Estimates, from a fitted model

For each compound: ML-estimated bandgap [eV]; ML-estimated thermal conductivity [W/(m K)]; ML-estimated energy of formation [eV/atom]; ML-estimated volume modulus [gigapascals]; ML-estimated average atomic volume [Å³]
Ge₂Sb₂S₀.₇Te₁.₃Se₃: 0.87, 0.477, -0.27, 40.3, 26.1
Ir₆In₃₂Se₂₁: 0.92, 1.07, -0.50, 58, 24.8
Ba₂NbAlO₆: 3.85, 3.94, -3.32, 163, 12.74
Cd₀.₇₅In₁.₉₅Ga₀.₁₅Ag₀.₂Te₄: 0.96, 0.88, -0.42, 28.4, 34.2
Cmcm CsI₀.₉₆Cl₀.₀₄: 6.03, 0.86, -1.83, 12.5, 47.8
TmPt₃(SeCl₃)₂: 1.89, 1.34, -1.03, 27.6, 24.1
GeS₀.₇O₀.₃: 1.78, 1.57, -0.60, 31.8, 20.5
Al0.28In0.04Ga0.136B0.544N: 4.94, 8.7, -1.14, 209, 9.27
ZnH6I2O3: 4.53, 1.07, -0.97, 16.6, 15.40
Mg₀.₉₅Ca₀.₀₅Zn₇O₈: 3.51, 11.7, -1.96, 135, 12.09
Ba₂AlLaTe₅: 1.53, 0.55, -1.57, 32.4, 35.8
YEuO3: 3.92, 4.54, -3.73, 146, 14.49
Cu1.4Sn0.6O: 1.37, 2.36, -0.70, 47.2, 14.96
Cs2Ti0.87Sn0.13Br6: 1.67, 0.406, -1.73, 11.8, 34.4
SrNdMo₂O₆: 0.47, 5.7, -2.70, 166, 12.60
SrMgZnN2: 2.17, 3.96, -0.71, 99, 14.42
P-43n Cs₄GeTe₄: 1.82, 0.499, -1.00, 12.0, 46.3
Ag0.81Ce2.7Pr0.3S7Sn: 1.85, 0.86, -1.75, 63, 23.4
Al₀.₉₈Ga₀.₀₂N: 6.03, 68, -1.63, 210, 10.44
CeCs₂Te₄Ag₃: 1.26, 0.478, -0.97, 24.8, 34.0
CrVSe₄O: 0.63, 1.53, -0.87, 25.9, 21.6
Ba2Lu4Al12Pb3S29: 2.64, 0.81, -1.53, 40.7, 23.1
Zn₀.₂Ga₀.₇As₀.₈S₀.₃: 1.64, 4.51, -0.53, 69, 22.2
In₂NbO₄: 1.71, 2.34, -2.13, 63, 15.60
RbSb₀.₈Ta₀.₂F₆: 6.11, 1.17, -2.81, 11.6, 17.22
Zn₃O₅: 4.05, 5.5, -1.16, 166, 10.31
Sm₀.₈₅La₀.₁₅InO₃: 4.21, 2.79, -2.86, 167, 13.66
C₂W₂O₉: 3.50, 3.90, -1.78, 30.7, 13.34
Sn₀.₉Ge₀.₁S₂: 2.37, 2.59, -0.49, 25.7, 23.7
K₂GeSe₃: 2.28, 0.94, -1.01, 16.5, 31.4
Cs₂KInCl₆: 4.83, 0.73, -2.01, 18.3, 31.9
Ca₃P₁.₉₆N₀.₀₄: 1.72, 2.87, -1.26, 50.1, 25.9